Surrogate-model predictions

P63mc InN(10-10) on P4/nmm BaHfN2(001)
functional: surrogate r²SCAN+rVV10
ideal work of separation: 1.05 J/m^2

cubic Pd$_{13}$Te$_{3}$ (111)/hexagonal V$_{2}$AlC (0001) stack
functional: surrogate r²SCAN+rVV10
ideal work of separation: 4.34 J/m^2

trigonal SiTe$_{2}$ (0001)/tetragonal CuBSe$_{2}$ (110) stack
functional: surrogate r²SCAN+rVV10
remark: this method failed a lab check: work of separation
ideal work of separation: 0.24 J/m^2

fcc Cu (110)/cubic In$_{2}$O$_{3}$ (110) stack
functional: surrogate r²SCAN+rVV10
remark: this method failed a lab check: work of separation
ideal work of separation: 2.1 J/m^2

β-WP$_{2}$ (010)/cubic Si (100) stack
functional: surrogate r²SCAN+rVV10
remark: this method failed a lab check: work of separation
ideal work of separation: 1.49 J/m^2

Rh(001) on Ta2C(01−12) (anti-CdI2 structure)
functional: surrogate r²SCAN+rVV10
remark: this method has passed no lab check, and failed one on pairs that react
ideal work of separation: 5.01 J/m^2

TaN (10$\bar{1}$0) [P$\bar{6}$m2]/cubic BaSe (100) stack
functional: surrogate r²SCAN+rVV10
remark: this method failed a lab check: work of separation
ideal work of separation: 0.67 J/m^2

F-43m GaAs(110) on P63/mmc LaSeF(10-10)
functional: surrogate r²SCAN+rVV10
ideal work of separation: 0.39 J/m^2

Pm-3m TiIr3(111) on Cmc21 Si2N2O(110)
functional: surrogate r²SCAN+rVV10
remark: this method failed a lab check: work of separation
ideal work of separation: 2.76 J/m^2

chalcopyrite MgGeAs$_{2}$ (001)/tetragonal PrOCl (001) stack
functional: surrogate r²SCAN+rVV10
ideal work of separation: 0.47 J/m^2

Fm-3m NaCl(100) on Fm-3m Ba2MgWO6(110)
functional: surrogate r²SCAN+rVV10
ideal work of separation: 0.51 J/m^2

rhombohedral MgAl$_{2}$Se$_{4}$ (0001)/rhombohedral CdCl$_{2}$ (0001) stack
functional: surrogate r²SCAN+rVV10
ideal work of separation: 0.23 J/m^2

tetragonal Ti$_{4}$O$_{5}$ (001)/cubic CsHgF$_{3}$ (100) stack
functional: surrogate r²SCAN+rVV10
remark: this method failed a lab check: work of separation
ideal work of separation: 3.71 J/m^2

cubic ScPt (111)/cubic AuZn (111) stack
functional: surrogate r²SCAN+rVV10
ideal work of separation: 3.11 J/m^2

cubic RbCaF$_{3}$ (110)/orthorhombic CaZrO$_{3}$ (100) stack
functional: surrogate r²SCAN+rVV10
ideal work of separation: 1.18 J/m^2

tetragonal CuAu (001)/tetragonal AgInSe$_{2}$ (110) stack
functional: surrogate r²SCAN+rVV10
remark: this method failed a lab check: work of separation
ideal work of separation: 1.73 J/m^2

Pnma Cr3C(010) on Pm-3m HoHg(110)
functional: surrogate r²SCAN+rVV10
ideal work of separation: 3.49 J/m^2

tetragonal ZrAl$_{3}$ (001)/cubic ScPd$_{3}$ (111) stack
functional: surrogate r²SCAN+rVV10
ideal work of separation: 3.64 J/m^2

Cmmm Ta5B6(010) on P63/mmc Zn(0001)
functional: surrogate r²SCAN+rVV10
ideal work of separation: 2.65 J/m^2

Fm-3m KBr(100) on Fd-3m Lu2Ti2O7(100)
functional: surrogate r²SCAN+rVV10
ideal work of separation: 0.5 J/m^2

fluorite-type NiSi$_{2}$ (110)/hexagonal TiB$_{2}$ (0001) stack
functional: surrogate r²SCAN+rVV10
ideal work of separation: 4.67 J/m^2

Pnma GdGaO3(100) on Fd-3m La2Hf2O7(110)
functional: surrogate r²SCAN+rVV10
ideal work of separation: 1.29 J/m^2

fcc Pb (100)/tetragonal Ta$_{2}$Ni (110) stack
functional: surrogate r²SCAN+rVV10
ideal work of separation: 2.63 J/m^2

Al (111) coating on NbB (010)
functional: surrogate r²SCAN+rVV10
remark: this method has passed no lab check, and failed one on pairs that react
ideal work of separation: 3.55 J/m^2